Machine-learning estimates, not calculations

We ran estimated r2SCAN+rVV10 on P6/mmm LaCu2(0001) on P42/mnm TaO2(100) and found that its interface separation energy is 1.47 J m-2.

We ran estimated r2SCAN+rVV10 on barium titanate (110) [P4mm]/antimony trisulfide (100) [Pnma] and found that its interface separation energy is 0.56 J m-2.

We ran estimated r2SCAN+rVV10 on aluminum (001) on top of Pb-ended lead titanate (100) (tetragonal perovskite structure) (remark: this method failed a lab check: a work of adhesion's change between two substrates) and found that its work of interfacial separation per unit area is 0.68 J m-2.

When sodium (110) on top of zirconium nitride (110) (rock salt structure) is calculated with estimated r2SCAN+rVV10 (remark: this method has passed no lab check, and failed one on pairs that react), the work of interfacial separation per unit area is 1.24 J m-2.

We ran estimated r2SCAN+rVV10 on CoGa (110) [Pm-3m]/zirconium (0001) [P6_3/mmc] and found that its interface separation energy is 4.01 J m-2.

When Nb3Pt (100) [Pm-3n]/silicon carbide (110) [F-43m] is calculated with estimated r2SCAN+rVV10 (remark: this method failed a lab check: work of separation), the interface separation energy is 3.98 J m-2.

We ran estimated r2SCAN+rVV10 on ditungsten carbide (111) [Pbcn]/terbium nitride (100) [Fm-3m] (remark: this method failed a lab check: work of separation) and found that its interface separation energy is 3.18 J m-2.

We ran estimated r2SCAN+rVV10 on R-3m LiPb(10-11) on I-4 ZnAl2Se4(001) (remark: this method failed a lab check: work of separation) and found that its interface separation energy is 1.32 J m-2.

When P-3m1 PtS2(0001) on Pnma GeS(100) is calculated with estimated r2SCAN+rVV10, the interface separation energy is 0.36 J m-2.

When platinum silicide (011) [Pnma]/palladium ditelluride (0001) [P-3m1] is calculated with estimated r2SCAN+rVV10, the interface separation energy is 1.23 J m-2.

We ran estimated r2SCAN+rVV10 on lead selenide (110) [Fm-3m]/Ba2ZrO4 (110) [I4/mmm] and found that its interface separation energy is 0.81 J m-2.

When Nb3B4 (001) [Immm]/Ti5Se4 (100) [I4/m] is calculated with estimated r2SCAN+rVV10, the interface separation energy is 1.87 J m-2.

When niobium nitride (100) [Fm-3m]/manganese phosphorus trisulfide (001) [C2/m] is calculated with estimated r2SCAN+rVV10 (remark: this method failed a lab check: work of separation), the interface separation energy is 0.92 J m-2.

When lanthanum (001) on top of YLF (112) (scheelite structure) is calculated with estimated r2SCAN+rVV10 (remark: this method failed a lab check: a work of adhesion's change between two substrates), the work of interfacial separation per unit area is 0.62 J m-2.

We ran estimated r2SCAN+rVV10 on TiTc (100) [Pm-3m]/potassium chloride (110) [Fm-3m] (remark: this method failed a lab check: work of separation) and found that its interface separation energy is 0.54 J m-2.

We ran estimated r2SCAN+rVV10 on La(111) on TiO2(100) (rutile structure) (remark: this method failed a lab check: a work of adhesion's change between two substrates) and found that its work of interfacial separation per unit area is 2.06 J m-2.